Estimates for ideal, clean interfaces

P6/mmm YGa2(0001) on Pm-3m VTc(110) / ML-estimated r²SCAN+rVV10 / work of separation (WoS): 3.3 J/m²